{"formula": "Nb₇Zn₇Sn₇Ge₁₄Ir₂₈Pt", "sg": "No. 38", "xc": "ML-r²SCAN", "intensity reflection coefficient at 633 nm [%]": 51.4}